Formula	Method	Remark	Interlayer separation energy [J/m2]
bilayer SnPO3F	ML-r2SCAN+rVV10	this method failed a lab check	0.31